Estimated by a model fitted to DFT

[surrogate HSE] w-AlN, defect pair of hydrogen in an interstitial position and niobium at the aluminum position (remark: shallow levels aren't counted): charge-state transition level (0/−1) under the CBM = 0.99 eV
[ML-predicted HSE] bixbyite O3Y2, defect pair of chlorine at the oxygen position and carbon at the yttrium position (remark: shallow levels aren't counted): charge-state transition level (+4/+3) under the CBM = 5.33 eV
[ML-HSE] beta-N4Si3 (#176), defect pair of yttrium at the silicon position and arsenic at the nitrogen position (remark: shallow levels aren't counted): charge-state transition level (0/−1) under the CBM = 3.43 eV
[surrogate HSE] HfSiO4 (I41/amd), Fe on Hf's site next to Ge on Hf's site (remark: shallow levels aren't counted): charge-state transition level (+2/+1) under the CBM = 7.06 eV
[ML-HSE] wurtzite GaN (#186), defect pair of chromium in an interstitial position and chlorine at the nitrogen position (remark: shallow levels aren't counted): charge-state transition level (+2/0) under the CBM = 0.29 eV
[surrogate HSE] HfO2 (#29), defect pair of lithium in an interstitial position and fluorine in an interstitial position (remark: shallow levels aren't counted): charge-state transition level (0/−2) under the CBM = 0.45 eV
[ML-estimated HSE] 4H-CSi, defect pair of a carbon vacancy defect and selenium at the carbon position (remark: shallow levels aren't counted): charge-state transition level (+2/+1) under the CBM = 1.56 eV
[ML-estimated HSE] C (#227), defect pair of vanadium in an interstitial position and a substitutional aluminum impurity (remark: shallow levels aren't counted): charge-state transition level (0/−1) under the CBM = 0.65 eV
[ML-estimated HSE] beta-Ga2O3 (#12), defect pair of carbon in an interstitial position and sodium at the gallium position (remark: shallow levels aren't counted): charge-state transition level (0/−1) under the CBM = 0.81 eV
[ML-estimated HSE] alpha-quartz O2Si (#154), defect pair of antimony at the silicon position and calcium at the silicon position (remark: shallow levels aren't counted): charge-state transition level (+2/+1) under the CBM = 7.37 eV
[ML-predicted HSE] zinc-blende SZn, defect pair of tin at the zinc position and tin at the zinc position (remark: shallow levels aren't counted): charge-state transition level (0/−2) under the CBM = 0.08 eV
[ML-HSE] zinc-blende AsGa (#216), defect pair of a gallium vacancy defect and scandium at the gallium position (remark: shallow levels aren't counted): charge-state transition level (−1/−2) under the CBM = 0.87 eV